Estimated by a model fitted to DFT

With surrogate HSE06, we obtain for the Au_Ge substitutional defect adjacent to the B_Ge substitutional defect in SiGe, ordered as zinc blende (the real alloy is random) a binding energy (positive if they attract) (between neutral defects) of 0.29 eV.
Calculations on interstitial Be next to interstitial Na in silicon with ML-estimated HSE06 yield a binding energy associated with Be_i(0) + Na_i(+1) → Be_i–Na_i(+1) of 0.41 eV.